Rough figures, taken from calculations and perturbed at random

Crystal & Space group & Case & Functional & Result \\
\hline
monoclinic HfO2 & - & interstitial O next to interstitial O & approximate HSE06 & defect-pair binding energy for O_i(-2) + O_i(0) → O_i–O_i(-2) 0.1 eV \\
alpha-Al2O3 & R-3c & C on Al's site next to Si on Al's site & approximate HSE06 & ε(0/-1) measured down from the conduction band edge 2.59 eV \\